Estimated by a model fitted to DFT

According to ML-r2SCAN+rVV10, the Cr(110)/thortveitite-structured Sc$_{2}$Si$_{2}$O$_{7}$(110) interface (remark: this method failed a lab check: a work of adhesion's change between two substrates) has a work of interfacial separation per unit area of 1.33 J m-2. According to ML-r2SCAN+rVV10, the L12 VRh$_{3}$(100)/cubic TiRu(111) interface has an interface separation energy of 5.04 J m-2. According to ML-r2SCAN+rVV10, P63/mmc Hf3Al3C5(0001) on I4/mcm Ta2B(101) has an interface separation energy of 3.83 J m-2. At the ML-r2SCAN+rVV10 level, the tetragonal Ta$_{2}$B(001)/tetragonal ZrO$_{2}$(001) interface (remark: this method failed a lab check: work of separation) shows an interface separation energy of 2.34 J m-2. According to ML-r2SCAN+rVV10, the B2 TiRe(100)/tetragonal Nb$_{4}$O$_{5}$(100) interface has an interface separation energy of 4.46 J m-2. At the ML-r2SCAN+rVV10 level, the tetragonal CoSn$_{2}$(101)/hexagonal Tm(0001) interface shows an interface separation energy of 2.86 J m-2. At the ML-r2SCAN+rVV10 level, the tetragonal HgCdTe$_{2}$(100) [zincblende (110)]/wolframite InNbO$_{4}$(110) interface shows an interface separation energy of 0.58 J m-2. At the ML-r2SCAN+rVV10 level, a tetragonal VNi3(112)/orthorhombic Ag2BaSnSe4(010) stack (remark: this method failed a lab check: work of separation) shows an interface separation energy of 1.93 J m-2. According to ML-r2SCAN+rVV10, the rhombohedral Pt$_{2}$Te$_{3}$(0001)/cubic LaPb$_{3}$(100) interface has an interface separation energy of 1.12 J m-2. According to ML-r2SCAN+rVV10, the orthorhombic CaTiO$_{3}$(010)/cubic AlP(100) interface has an interface separation energy of 1.91 J m-2. According to ML-r2SCAN+rVV10, the L12 VRh$_{3}$(110)/cubic GaSb(110) interface (remark: this method failed a lab check: work of separation) has an interface separation energy of 2.87 J m-2. At the ML-r2SCAN+rVV10 level, the antiperovskite K$_{3}$OI(100)/hexagonal GaN(11$\bar{2}$0) interface shows an interface separation energy of 1.71 J m-2. At the ML-r2SCAN+rVV10 level, the cubic LuPd(100)/bcc K(110) interface shows an interface separation energy of 0.99 J m-2. According to ML-r2SCAN+rVV10, I4/mmm ZrAl3(001) on Fdd2 PtF4(010) (remark: this method failed a lab check: work of separation) has an interface separation energy of 4.19 J m-2. At the ML-r2SCAN+rVV10 level, the cubic Ca(111)/rhombohedral InSe(0001) interface (remark: this method failed a lab check: work of separation) shows an interface separation energy of 1.81 J m-2. According to ML-r2SCAN+rVV10, the tetragonal Nb$_{5}$Si$_{3}$(110)/trigonal SiO$_{2}$(10$\bar{1}$1) interface (remark: this method failed a lab check: work of separation) has an interface separation energy of 3.2 J m-2. At the ML-r2SCAN+rVV10 level, the cubic K$_{2}$SiF$_{6}$(110)/cubic SiGe(110) interface shows an interface separation energy of 0.27 J m-2. At the ML-r2SCAN+rVV10 level, Fm-3m Ag(111) on I41md NbP(103) shows an interface separation energy of 1.87 J m-2. According to ML-r2SCAN+rVV10, the cubic TmAu(100)/C15 YRh$_{2}$(110) interface has an interface separation energy of 3.61 J m-2. At the ML-r2SCAN+rVV10 level, the cubic PbTiO$_{3}$(100)/cubic RuS$_{2}$(100) interface shows an interface separation energy of 1.09 J m-2. According to ML-r2SCAN+rVV10, P-3m1 TiTe2(0001) on R-3 Pd20Te7(11-20) has an interface separation energy of 0.93 J m-2. At the ML-r2SCAN+rVV10 level, the hexagonal Nb$_{2}$AlC(0001)/cubic Cu$_{3}$Au(100) interface shows an interface separation energy of 4.55 J m-2. At the ML-r2SCAN+rVV10 level, the monoclinic Al$_{2}$O$_{3}$(100)/cubic KMgF$_{3}$(100) interface shows an interface separation energy of 1.4 J m-2. According to ML-r2SCAN+rVV10, the cubic ScN(100)/cubic AgBr(100) interface has an interface separation energy of 0.64 J m-2.